Estimated by a model fitted to DFT

formula, space group, system, functional, remark, result
alpha-quartz GeO2, P3121, Cu_Ge-Mg_Ge complex, ML-estimated HSE06, shallow levels aren't counted, -1/-2 thermodynamic level (from VBM) 3.48 eV
A-La2O3, -, Fe_La substitution beside Al in place of one La atom, ML-HSE06, shallow levels aren't counted, 0/-1 level relative to the VBM 2.76 eV
HfO2, Pca21, Lu on Hf's site next to Lu on Hf's site, surrogate HSE06, shallow levels aren't counted, transition level below conduction band (+1/0) 5.61 eV
BeO, -, "+3 state of Cl(O) diffusing via V(O), wurtzite", ML-HSE06, -, migration barrier 2.63 eV
"SiGe, ordered as zinc blende (the real alloy is random)", -, B at a site normally held by Si next to the K-on-Si substitution, estimated HSE06, -, binding energy (positive if they attract) (B_Si(-1) + K_Si(+1) + h⁺ → B_Si–K_Si(+1)) 0.85 eV
"zircon, ZrSiO4", -, In on Si's site next to a vacancy of Si, ML-estimated HSE06, -, fixed-charge binding energy for In_Si(0) + v_Si(0) → In_Si–v_Si(0) 1.2 eV
TiO2, P42/mnm, "migration of interstitial Br, rutile, charge +3", ML-estimated HSE06, -, activation energy for migration 1.19 eV
monoclinic Ga2O3, -, 1NN complex of Li at an interstitial site with a single Ta atom replacing Ga, ML-estimated HSE06, -, complex binding energy with E_F at the conduction band's bottom 0.12 eV